Estimates, from a fitted model

For each compound: ML-estimated E_g [eV]; ML-estimated volume per atom [Å^3]; ML-estimated shear modulus [gigapascals]; ML-estimated bulk modulus [GPa]; ML-estimated formation enthalpy [eV/atom]
TlHS (P21/m, no. 11) = 2.1 21.4 6.5 15 -0.23
AgSbS1.5Se0.5 = 1.5 23.5 12.5 30 -0.24
CsErO2 = 4.7 18.17 46.8 90 -3.00
Pr0.98Ho0.02BrO = 4.7 20.6 32.7 58 -3.29
Fe0.8Co0.2V2O4 = 1.1 10.65 54 170 -2.27
MgGeAs2 (I-42d) = 1.5 24.3 27.4 63 -0.34
LaIn3(BO3)4 = 4.8 11.18 48.1 150 -2.58
Cs3Bi0.5Sb1.5Br9 = 2.4 38.2 7.3 13 -1.31